{"compound": "N4IrAg2", "space_group": "C2/m", "method": "ML-r²SCAN", "Debye temperature [K]": 278}